Estimates, from a fitted model

# ML-estimated Debye temperature [K]; ML-estimated volume per atom V₀ [Å³ per atom]; ML-estimated bulk modulus [GPa]
BeCo3SnAs5: 360, 15.67, 120
La$_{3}$Ni$_{20}$As$_{6}$: 330, 13.92, 137
Sr$_{3}$Fe$_{2}$Ge$_{3}$O$_{12}$: 480, 13.06, 119
SrAu2.41Ge1.59: 190, 21.0, 80
LuCuP$_{2}$: 300, 16.38, 112
potassium scandium molybdate (C2/m): 300, 16.41, 31.7
CaAu$_{2}$Sn$_{2}$: 160, 23.5, 71
OBr: 140, 22.1, 8.9